Surrogate-model predictions:

[ML-r2SCAN+rVV10] SrSnSe2 in P4/nmm, at 300 K: four phonon percent of heat carrying phonons scattering = 20
[ML-r2SCAN+U] trigonal LaAlV2SeO9 in P312, trigonal, 300 K: four phonon percent of heat carrying phonons scattering = 8
[ML-r2SCAN+U] HgNi30VO32 in P4/mmm, at 300 K: four phonon percent of heat carrying phonons scattering = 6
[ML-r2SCAN+U] cubic LaMn3S4O12 in Im-3, cubic, 300 K: four phonon percent of heat carrying phonons scattering = 10
[ML-r2SCAN] orthorhombic Na4Y8MnSn2Se4S13 in Cmcm, orthorhombic, 300 K: four phonon percent of heat carrying phonons scattering = 15
[ML-r2SCAN+rVV10] orthorhombic GeTe2 (germanium ditelluride) in Fdd2, orthorhombic, 300 K: four phonon percent of heat carrying phonons scattering = 25
[ML-r2SCAN] orthorhombic SrSnGeO4 in P2_12_12_1, orthorhombic, 300 K: four phonon percent of heat carrying phonons scattering = 8
[ML-r2SCAN+rVV10] orthorhombic HgZn2SeS2 in Cmc2_1, orthorhombic, 300 K: four phonon percent of heat carrying phonons scattering = 26
[ML-r2SCAN] orthorhombic TeAsS in Pnma, orthorhombic, 300 K: four phonon percent of heat carrying phonons scattering = 11
[ML-r2SCAN+U] trigonal BiPbTaO6 in P-31c, trigonal, 300 K: four phonon percent of heat carrying phonons scattering = 16
[ML-r2SCAN] PuFe4O8 in C2/c, at 300 K: four phonon percent of heat carrying phonons scattering = 4.5
[ML-r2SCAN] rhombohedral Ag3HS2 in R-3m, rhombohedral, 300 K: four phonon percent of heat carrying phonons scattering = 36
[ML-r2SCAN+U] orthorhombic NaHfO3 in Pnma, orthorhombic, 300 K: four phonon percent of heat carrying phonons scattering = 12
[ML-r2SCAN+rVV10] hexagonal Ba4OF6 in P6_3mc, hexagonal, 300 K: four phonon percent of heat carrying phonons scattering = 7
[ML-r2SCAN+rVV10] orthorhombic Sr3GeO in Pnma, orthorhombic, 300 K: four phonon percent of heat carrying phonons scattering = 14
[ML-r2SCAN] orthorhombic Nd2GeO5 in Pbam, orthorhombic, 300 K: four phonon percent of heat carrying phonons scattering = 7